# Properties predicted by machine learning for materials that may not exist

1. monoclinic HoSc₂AsTe₃ (001) in P2₁/m, #11: an ML model of the study of adsorption in HSE06 (starting from r2SCAN's structures) adsorption energy of Cl by HSE06 -0.57 eV
2. monoclinic ErSi₃Ni₆P (11-1) in P2/c, #13: ML-RPBE adsorption energy of H2O by RPBE -0.64 eV
3. HoZn in Pm-3m, (111) surface: an ML model of the study of adsorption in HSE06+D4 (starting from r2SCAN's structures) adsorption energy of H by HSE06+D4 -0.91 eV
4. tetragonal Ti₃Co₂CuIr₆ (001) in I4/mmm, #139: ML-RPBE adsorption energy of CH3 by RPBE 0.51 eV
5. ZrCo2Rh5 in P4/mmm, (110) surface: ML-RPBE adsorption energy of N by RPBE -0.66 eV
6. K4O5S in Pmmn, (010) surface: ML-r²SCAN adsorption energy of O by r2SCAN 2.02 eV
7. Mn2F3Si in P-6m2, (21-30) surface: an ML model of the study of adsorption in HSE06+D4 (starting from r2SCAN+rVV10's structures) adsorption energy of O by HSE06+D4 -0.68 eV
8. tetragonal Ti₂ZnAs₃ (001) in P-4m2, #115: ML-RPBE adsorption energy of H by RPBE -0.08 eV
9. tetragonal FHf₃Hg₂ (110) in P4₂/mnm, #136: an ML model of the study of adsorption in HSE06+D4 (starting from r2SCAN's structures) adsorption energy of H by HSE06+D4 -1.10 eV
10. hexagonal Mn₃BeB₈ (11-20) in P-62m, #189: ML-RPBE adsorption energy of O by RPBE -1.20 eV
11. CoRuO4 in Cmmm, (132) surface: ML-r²SCAN adsorption energy of OH by r2SCAN 0.53 eV
12. SrCu4Ge2 in Cmmm, (131) surface: ML-r²SCAN adsorption energy of COOH by r2SCAN -1.35 eV
13. trigonal PtSeS (02-21) in P3m1, #156: ML-RPBE adsorption energy of O by RPBE 1.49 eV
14. tetragonal Y₄SiSe₃ (103) in I4/mmm, #139: an ML model of the study of adsorption in HSE06 (starting from r2SCAN's structures) adsorption energy of CO by HSE06 -0.90 eV
15. RbY4Ge5 in Cmcm, (110) surface: ML-RPBE adsorption energy of CH3 by RPBE 0.49 eV
16. orthorhombic Ce₅C₄Se (105) in Immm, #71: ML-RPBE adsorption energy of N by RPBE -1.55 eV
17. HfCo2MoAs3Pd2Ru6 in Amm2, (110) surface: an ML model of the study of adsorption in HSE06+D4 (starting from r2SCAN's structures) adsorption energy of H by HSE06+D4 -0.97 eV
18. trigonal RbLiZrBr₆ (10-12) in P-31c, #163: an ML model of the study of adsorption in HSE06+D4 (starting from r2SCAN+rVV10's structures) adsorption energy of CO by HSE06+D4 -0.36 eV
19. orthorhombic YMg₂Rh (021) in Cmcm, #63: ML-r²SCAN adsorption energy of F by r2SCAN -2.93 eV
20. orthorhombic Mo₃ZnAs₅ (010) in Fmm2, #42: an ML model of the study of adsorption in HSE06 (starting from r2SCAN's structures) adsorption energy of H by HSE06 -0.39 eV
21. cubic Ag₂Ir₃O₉ (211) in I23, #197: ML-r²SCAN adsorption energy of S by r2SCAN -1.00 eV
22. rhombohedral MgSn₂As₂ (10-10) in R-3m, #166: an ML model of the study of adsorption in HSE06+D4 (starting from r2SCAN's structures) adsorption energy of N by HSE06+D4 1.14 eV
23. rock-salt NbN (331): an ML model of the study of adsorption in HSE06+D4 (starting from r2SCAN's structures) adsorption energy of N by HSE06+D4 -0.50 eV
24. orthorhombic Hf₁₀N₉ (013) in Amm2, #38: ML-r²SCAN adsorption energy of F by r2SCAN -2.87 eV